compound  symmetry  case  theory  remark  result
SrLaSi4N7  P63mc  neutral La vacancy, La-rich  ML-r²SCAN  -  E_f 10.10 eV
Ga0.1875Al0.8125As/AlP0.4375As0.5625 on GaAs(001)  -  -  ML-HSE06 + spin-orbit coupling  this method failed a lab check  valence band step from AlAs0.5625P0.4375 to Al0.8125Ga0.1875As 0.27 eV
monolayer PbI2 on NiTe2  -  -  ML-r2SCAN+rVV10 with HSE06 band edges  this method failed a lab check  Schottky barrier to the conduction band 0.36 eV
Rh(0001) slab  R-3m, #166  -  ML-r2SCAN+D4  -  γ_surf 2.39 J/m2